Output of a DFT surrogate for real and hypothetical materials (not first-principles results)

Formula, Method, Remark, φBn [eV]
monolayer MoSe2 on VSe2, ML-r2SCAN+rVV10 with HSE06 band edges, this method failed a lab check, 1.3
Sb(0001)/monolayer PtSe₂ junction, ML-r2SCAN+rVV10 with HSE06 band edges, this method failed a lab check, 0.4
graphite/monolayer GaS junction, ML-r2SCAN+rVV10 with HSE06 band edges, this method failed a lab check, 1.0
Mg(101̄0)/monolayer α-In₂Se₃ (tetrahedral In down) junction, ML-r2SCAN+rVV10 with HSE06 band edges, this method failed a lab check, 0.0
Rh(111)/monolayer PtTe₂ junction, ML-r2SCAN+rVV10 with HSE06 band edges, this method failed a lab check, 1.1
TaS₂/monolayer MoSe₂ junction, ML-r2SCAN+rVV10 with HSE06 band edges, this method failed a lab check, 1.8
1T-TaS₂/monolayer SnSe junction, ML-r2SCAN+rVV10 with HSE06 band edges, this method failed a lab check, 1.5
monolayer GeS on Zr(0001), ML-r2SCAN+rVV10 with HSE06 band edges, this method failed a lab check, 1.3
Co(101̄0)/monolayer GeSe junction, ML-r2SCAN+rVV10 with HSE06 band edges, this method failed a lab check, 0.8
Mg(101̄0)/monolayer h-BN junction, ML-r2SCAN+rVV10 with HSE06 band edges, this method failed a lab check, 2.2
Td-WTe₂/monolayer phosphorene junction, ML-r2SCAN+rVV10 with HSE06 band edges, this method failed a lab check, 0.9
Ru(101̄1)/monolayer SnSe₂ junction, ML-r2SCAN+rVV10 with HSE06 band edges, this method failed a lab check, 0.4